Estimated by a model fitted to DFT

We ran surrogate hybrid DFT (HSE06) on a Si-for-Al substitution adjacent to Cu at an interstitial site in alpha-Al2O3 and found that its pair binding energy for neutral pair from neutral constituents (positive if bound) is 3.42 eV.